Surrogate-model predictions

When Be on Si's site next to Zr on Si's site in 3C-SiC (F-43m) is calculated with ML-estimated HSE06 hybrid DFT (remark: shallow levels aren't counted), the ε(0/-) − E$_{v}$ is 0.45 eV.
We ran surrogate HSE06 hybrid DFT on a nearest-neighbor $\mathrm{Cd_{Ga}}$–$\mathrm{Nb_{Ga}}$ pair in beta-Ga$_{2}$O$_{3}$ (remark: shallow levels aren't counted) and found that its ε(0/-) − E$_{v}$ is 4.02 eV.
We ran surrogate HSE06 hybrid DFT on P on In's site next to S on O's site in bixbyite In2O3 (Ia-3) (remark: shallow levels aren't counted) and found that its ε(2+/0) − E$_{v}$ is 2.39 eV.
When a nearest-neighbor $\mathrm{I_{O}}$–$\mathrm{K_{i}}$ pair in sinoite (Si$_{2}$N$_{2}$O) is calculated with ML-predicted HSE06 hybrid DFT (remark: shallow levels aren't counted), the ε(0/2-) − E$_{v}$ is 6.03 eV.
We ran ML-predicted HSE06 hybrid DFT on a nearest-neighbor $\mathrm{Al_{Zr}}$–$\mathrm{Cu_{Hf}}$ pair in ordered Hf$_{0.5}$Zr$_{0.5}$O$_{2}$ (#7) (ordered arrangement of the alloy atoms) (remark: shallow levels aren't counted) and found that its ε(2-/3-) − E$_{v}$ is 2.08 eV.
When a nearest-neighbor $\mathrm{Vac_{O}}$–$\mathrm{Ni_{i}}$ pair in HfO$_{2}$ (#29) is calculated with ML-estimated HSE06 hybrid DFT (remark: shallow levels aren't counted), the ε(2+/0) − E$_{v}$ is 3.84 eV.
We ran ML-HSE06 hybrid DFT on a nearest-neighbor $\mathrm{Cd_{Zn}}$–$\mathrm{Vac_{Zn}}$ pair in ZnSe (remark: shallow levels aren't counted) and found that its ε(0/-) − E$_{v}$ is 0.67 eV.
We ran ML-predicted HSE06 hybrid DFT on a nearest-neighbor $\mathrm{S_{O}}$–$\mathrm{Vac_{Al}}$ pair in theta-Al$_{2}$O$_{3}$ (remark: shallow levels aren't counted) and found that its ε(3+/2+) − E$_{v}$ is 1.6 eV.
We ran ML-HSE06 hybrid DFT on a nearest-neighbor $\mathrm{Vac_{N}}$–$\mathrm{O_{i}}$ pair in GaN (remark: shallow levels aren't counted) and found that its ε(+/-) − E$_{v}$ is 2.08 eV.
We ran estimated HSE06 hybrid DFT on a nearest-neighbor $\mathrm{F_{O}}$–$\mathrm{Li_{Al}}$ pair in rhombohedral perovskite LaAlO$_{3}$ (remark: shallow levels aren't counted) and found that its ε(0/-) − E$_{v}$ is 0.79 eV.
When a nearest-neighbor $\mathrm{Fe_{Ti}}$–$\mathrm{N_{O}}$ pair in tetragonal SrTiO$_{3}$ (#140) is calculated with ML-predicted HSE06 hybrid DFT (remark: shallow levels aren't counted), the ε(8+/7+) − E$_{v}$ is 0.19 eV.
When a nearest-neighbor $\mathrm{La_{Ga}}$–$\mathrm{F_{i}}$ pair in GaAs is calculated with ML-estimated HSE06 hybrid DFT (remark: shallow levels aren't counted), the ε(+/-) − E$_{v}$ is 0.19 eV.